A fitted model's guesses for real and hypothetical materials (not simulated directly)

According to ML-DFT-r2SCAN, Zn2Ge3Cr in R-3m has a plasma frequency of 3.50 eV.